Surrogate-model predictions

β-WP₂(010) deposited on cubic PdCu₃(100) was studied in ML-r2SCAN+rVV10, where its work of separation (WoS) equals 2.4 J/m^2.
Within ML-r2SCAN+rVV10, tetragonal pentatantalum trisilicide (110) deposited on L10 NbIr(101) is found to have a work of separation (WoS) of 4.6 J/m^2.
Within ML-r2SCAN+rVV10, tetragonal trinickel phosphide (100) deposited on hexagonal carbon(0001) is found to have a work of separation (WoS) of 0.7 J/m^2.
cubic YMg(110) deposited on B2 VTc(111) was studied in ML-r2SCAN+rVV10, where its work of separation (WoS) equals 3.3 J/m^2.
Within ML-r2SCAN+rVV10, rhombohedral antimony(011̄5) deposited on hexagonal cadmium selenide (0001)A (remark: this method failed a lab check: work of separation) is found to have a work of separation (WoS) of 0.6 J/m^2.
Within ML-r2SCAN+rVV10, hexagonal zirconium(101̄1) deposited on stannite Cu₂CdSnTe₄(103) (remark: this method failed a lab check: work of separation) is found to have a work of separation (WoS) of 2.6 J/m^2.
the rhodium(001)/Si-terminated A15-type trimolybdenum silicide (110) interface was studied in ML-r2SCAN+rVV10 (remark: this method has passed no lab check, and failed one on pairs that react), where its interfacial cleavage energy equals 5 J/m^2.
half-Heusler TaRuSb(110) deposited on tetragonal zinc tin arsenide (101) was studied in ML-r2SCAN+rVV10, where its work of separation (WoS) equals 2 J/m^2.